Surrogate-model predictions

Task: estimate the ML-estimated r2SCAN+rVV10 result for a CsCl-type LiTl (111)/cubic GaSb (110) stack (remark: this method failed a lab check: work of separation).
Answer: work of separation 1.05 J/m²